Neural-network predictions for materials that may not exist (not simulated directly).

Compound; Space group; System; Theory; Ionization energy [eV]
Ag2RbC3N3O3(111) surface; #15; from the bulk band edges; ML-HSE06 hybrid DFT; 6.28
CuGeP(11-20) surface; #160; from the bulk band edges; ML-r2SCAN meta-GGA; 4.99
Cd2SiO4 (cadmium orthosilicate); #61; (001) surface, from the bulk band edges; ML-HSE06 hybrid DFT; 7.39
GeH8C7N(211) surface; #82; from the bulk band edges; ML-r2SCAN+rVV10; 5.91